Estimated by a model fitted to DFT

zirconium(10-10) [P63/mmc]/Nb2Se3(10-1) [P21/m] stack by ML-r²SCAN+rVV10 -> work of separation W_sep 2.3 J/m2
P6422 TaSi2(0001) on Fm-3m HoN(100) by ML-r²SCAN+rVV10 (remark: this method failed a lab check: work of separation) -> work of separation W_sep 2.1 J/m2
P4/nmm ZrSiS(001) on P2/c MgWO4(110) by ML-r²SCAN+rVV10 (remark: this method failed a lab check: work of separation) -> work of separation W_sep 0.3 J/m2
Fm-3m Au(111) on Fmmm Cs2P3(100) by ML-r²SCAN+rVV10 (remark: this method failed a lab check: work of separation) -> work of separation W_sep 0.8 J/m2